Machine-learning estimates, not calculations

3C-SiC in F-43m, substitutional Te on the Si site immediately neighbouring a single C atom replacing Si | ML-predicted HSE06 (remark: shallow levels aren't counted) | (+2/+1) level measured from the valence band maximum 2 eV
monoclinic HfO2 in P21/c, substitutional Sc on the Hf sublattice next to Si at a Hf site | ML-predicted HSE06 | complex binding energy with E_F at the host's own trapped hole's level 0.48 eV
wurtzite AlN in P63mc, nearest-neighbor pair of a Li_i interstitial and Ga replacing an Al atom | ML-predicted HSE06 | binding energy of the complex formed via Ga_Al(0) + Li_i(+1) → Ga_Al–Li_i(+1) 0.08 eV